Output of a DFT surrogate for real and hypothetical materials (not first-principles results)

[ML-r2SCAN] magnesium calcium oxide MgCa3O4 (P-62c) (remark: without LO-TO splitting): highest zone-center phonon = 602 cm-1
[ML-r2SCAN] MgAlO(BO3) (Pnma) (remark: without LO-TO splitting): highest zone-center phonon = 1435 cm-1